{"formula": "FeAgFr2F6", "sg": "#225", "xc": "ML-r2SCAN+U", "Curie Weiss temperature [K]": -18}
{"formula": "Sr3Fe2TeO9", "sg": "P-3c1", "xc": "ML-r2SCAN+U", "vibrational free energy (50 K) [meV/atom]": 59.2}